Machine-learning estimates, not calculations

Formula & Theory & Remark & Work of separation [J m-2] \\
\hline
film of tetragonal Mo$_{3}$B$_{2}$(201) on cubic PaIr$_{3}$(100) & estimated r²SCAN+rVV10 & - & 4.87 \\
film of orthorhombic KCuO$_{2}$(010) on hexagonal ZnO(0001)B & estimated r²SCAN+rVV10 & - & 1.26 \\
film of tetragonal BaTe$_{2}$(100) on tetragonal Ba$_{4}$As$_{2}$O(110) & estimated r²SCAN+rVV10 & - & 0.85 \\
SrMoO$_{4}$(112) (scheelite structure)–In(101) interface & estimated r²SCAN+rVV10 & this method failed a lab check: a work of adhesion's change between two substrates & 0.48 \\
film of cubic FeRh(111) on cubic TiN(100) & estimated r²SCAN+rVV10 & - & 2.27 \\
I4/mcm CoSn2(101) on I4/mmm Ba4As2O(001) & estimated r²SCAN+rVV10 & this method failed a lab check: work of separation & 0.83 \\
film of hexagonal NbSe$_{2}$(0001) on tetragonal PtS(100) & estimated r²SCAN+rVV10 & this method failed a lab check: work of separation & 1.11 \\
ZnF$_{2}$(110) (rutile structure)–Pd(001) interface & estimated r²SCAN+rVV10 & this method failed a lab check: a work of adhesion's change between two substrates & 0.75 \\
film of cubic ScPt(110) on orthorhombic Ti$_{2}$Se(110) & estimated r²SCAN+rVV10 & - & 2.64 \\
film of rhombohedral NiS(02$\bar{2}$1) on cubic Ta(110) & estimated r²SCAN+rVV10 & - & 4.17 \\
Cmcm HfSi2(001) on Pnma PtGe(001) & estimated r²SCAN+rVV10 & - & 2.22 \\
film of cubic TiW(110) [bcc (110)] on cubic YMg(100) & estimated r²SCAN+rVV10 & - & 2.71 \\
film of cubic Co$_{2}$MnAl(111) on tetragonal ScVO$_{4}$(101) & estimated r²SCAN+rVV10 & this method failed a lab check: work of separation & 1.87 \\
film of cubic NdHg(110) on cubic SrHg(100) & estimated r²SCAN+rVV10 & - & 1.52 \\
film of cubic Ag$_{2}$O(110) on cubic ThNiSn(110) & estimated r²SCAN+rVV10 & - & 4.76 \\
CoAl(110) on YAlO3(001) (orthorhombic perovskite structure) & estimated r²SCAN+rVV10 & this method failed a lab check: a work of adhesion's change between two substrates & 1.51 \\
film of cubic Pt(111) on cubic PbF$_{2}$(110) & estimated r²SCAN+rVV10 & this method failed a lab check: work of separation & 0.64 \\
film of cubic K(111) on hexagonal Tc(0001) & estimated r²SCAN+rVV10 & - & 1.19 \\
film of cubic RuAl(111) on hexagonal Nb$_{4}$AlC$_{3}$(0001) & estimated r²SCAN+rVV10 & - & 5.25 \\
film of tetragonal SnO$_{2}$(101) on rhombohedral RbHoS$_{2}$(10$\bar{1}$4) & estimated r²SCAN+rVV10 & - & 0.89 \\
film of orthorhombic NiSi(001) on cubic Co$_{2}$MnGe(100) & estimated r²SCAN+rVV10 & - & 4.21 \\
film of hexagonal Nb$_{5}$N$_{6}$(10$\bar{1}$0) on orthorhombic Pd$_{7}$Se$_{4}$(100) & estimated r²SCAN+rVV10 & - & 2.96 \\
film of tetragonal In(110) on rhombohedral YOF(0001) & estimated r²SCAN+rVV10 & this method failed a lab check: work of separation & 0.28 \\
film of tetragonal Mo$_{2}$N(001) on hexagonal Si$_{3}$N$_{4}$(11$\bar{2}$0) & estimated r²SCAN+rVV10 & this method failed a lab check: work of separation & 2.32 \\
film of hexagonal SrPd$_{5}$(10$\bar{1}$0) on cubic YRh$_{2}$(111) & estimated r²SCAN+rVV10 & - & 4.04 \\
film of tetragonal Hf$_{2}$Si(211) on cubic KBr(100) & estimated r²SCAN+rVV10 & this method failed a lab check: work of separation & 0.54 \\
film of trigonal Ta$_{2}$C(10$\bar{1}$0) on cubic FeCo(110) & estimated r²SCAN+rVV10 & - & 5.25 \\
P42/mnm TiO2(100) on Pnnm FeSe2(010) & estimated r²SCAN+rVV10 & - & 0.89 \\
I41md TaAs(001) on R-3m Cs2O(0001) & estimated r²SCAN+rVV10 & this method failed a lab check: work of separation & 0.48 \\
film of hexagonal Pt$_{2}$B(0001) on hexagonal Ti$_{5}$Si$_{3}$(10$\bar{1}$0) & estimated r²SCAN+rVV10 & - & 5.04 \\
film of cubic VRh$_{3}$(100) on cubic HfMo$_{2}$(100) & estimated r²SCAN+rVV10 & - & 5.38 \\
film of cubic Ir$_{3}$Ge$_{7}$(110) on cubic TiPtGe(110) & estimated r²SCAN+rVV10 & this method failed a lab check: work of separation & 3.03 \\